Crystal & Functional & Remark & Result \\
\hline
junction between InxGa1−xAs (x = 0.375) and ZnS1−xTex (x = 0.4375), (001) orientation, at the in-plane lattice constant of GaAs & ML-HSE06 + spin-orbit coupling & this method failed a lab check & valence band offset of In0.375Ga0.625As with respect to ZnS0.5625Te0.4375 0.59 eV \\
junction between GaSb and In0.3125Al0.375Ga0.3125As0.3125Sb0.6875, (001) orientation, at the in-plane lattice constant of GaSb & ML-HSE06 + spin-orbit coupling & this method failed a lab check & valence band offset of GaSb with respect to In0.3125Al0.375Ga0.3125As0.3125Sb0.6875 0.29 eV \\
junction between GaSb and CdSe, (001) orientation, at the in-plane lattice constant of GaSb & ML-HSE06 + spin-orbit coupling & this method failed a lab check & valence band offset of GaSb with respect to CdSe 1.42 eV \\
junction between Hg0.0625Zn0.3125Mg0.625S and InxAl1−xP (x = 0.1875), (110) orientation, at the in-plane lattice constant of GaAs & ML-HSE06 + spin-orbit coupling & this method failed a lab check & valence band offset of Hg0.0625Zn0.3125Mg0.625S with respect to In0.1875Al0.8125P -1.28 eV \\
junction between AlxGa1−xAs (x = 0.4375) and Al0.3125Ga0.6875As0.6875Sb0.3125, (001) orientation, at the in-plane lattice constant of In0.75Ga0.25As & ML-HSE06 + spin-orbit coupling & this method failed a lab check & valence band offset of Al0.4375Ga0.5625As with respect to Al0.3125Ga0.6875As0.6875Sb0.3125 -0.23 eV \\
junction between In0.25Ga0.75As0.1875Sb0.8125 and In0.3125Al0.25Ga0.4375As0.75Sb0.25, (110) orientation, at the in-plane lattice constant of GaSb & ML-HSE06 + spin-orbit coupling & this method failed a lab check & valence band offset of In0.25Ga0.75As0.1875Sb0.8125 with respect to In0.3125Al0.25Ga0.4375As0.75Sb0.25 0.34 eV \\
junction between In0.1875Ga0.8125As0.6875Sb0.3125 and InP, (001) orientation, at the in-plane lattice constant of InP & ML-HSE06 + spin-orbit coupling & this method failed a lab check & valence band offset of In0.1875Ga0.8125As0.6875Sb0.3125 with respect to InP 0.75 eV \\
junction between ZnxCd1−xS (x = 0.5625) and AlAs1−xSbx (x = 0.625), (001) orientation, at the in-plane lattice constant of In0.75Ga0.25As & ML-HSE06 + spin-orbit coupling & this method failed a lab check & valence band offset of Zn0.5625Cd0.4375S with respect to AlAs0.375Sb0.625 -1.33 eV \\
junction between Cd0.25Mg0.75S0.625Se0.375 and InxGa1−xAs (x = 0.3125), (001) orientation, at the in-plane lattice constant of In0.375Al0.625As & ML-HSE06 + spin-orbit coupling & this method failed a lab check & valence band offset of Cd0.25Mg0.75S0.625Se0.375 with respect to In0.3125Ga0.6875As -1.82 eV \\
junction between In0.0625Al0.25Ga0.6875N and GaN, (0001) orientation, at the in-plane lattice constant of In0.3125Ga0.6875N & ML-HSE06 + spin-orbit coupling & this method failed a lab check & valence band offset of In0.0625Al0.25Ga0.6875N with respect to GaN -0.12 eV \\
junction between In0.3125Ga0.6875As0.75Sb0.25 and InAs, (001) orientation, at the in-plane lattice constant of GaAs & ML-HSE06 + spin-orbit coupling & this method failed a lab check & valence band offset of In0.3125Ga0.6875As0.75Sb0.25 with respect to InAs 0.18 eV \\
Zn0.0625Mg0.9375S0.4375Se0.5625/Ge0.875Sn0.125 on ZnS0.375Te0.625(110) & ML-HSE06 + spin-orbit coupling & this method failed a lab check & valence band offset of Zn0.0625Mg0.9375S0.4375Se0.5625 with respect to Ge0.875Sn0.125 -2.40 eV \\
junction between Si1−xGex (x = 0.8125) and In0.1875Al0.8125As0.625P0.375, (001) orientation, at the in-plane lattice constant of GaAs & ML-HSE06 + spin-orbit coupling & this method failed a lab check & valence band offset of Si0.1875Ge0.8125 with respect to In0.1875Al0.8125As0.625P0.375 1.06 eV \\
junction between GaSb and GaAs1−xSbx (x = 0.75), (001) orientation, at the in-plane lattice constant of InP & ML-HSE06 + spin-orbit coupling & this method failed a lab check & valence band offset of GaSb with respect to GaAs0.25Sb0.75 0.21 eV \\
junction between GaAs1−xSbx (x = 0.9375) and In0.6875Al0.1875Ga0.125As0.75Sb0.25, (001) orientation, at the in-plane lattice constant of In0.75Al0.25As & ML-HSE06 + spin-orbit coupling & this method failed a lab check & valence band offset of GaAs0.0625Sb0.9375 with respect to In0.6875Al0.1875Ga0.125As0.75Sb0.25 0.47 eV \\
junction between Al0.5625Ga0.4375As0.1875Sb0.8125 and In0.0625Al0.9375As0.5Sb0.5, (001) orientation, at the in-plane lattice constant of GaSb & ML-HSE06 + spin-orbit coupling & this method failed a lab check & valence band offset of Al0.5625Ga0.4375As0.1875Sb0.8125 with respect to In0.0625Al0.9375As0.5Sb0.5 0.29 eV \\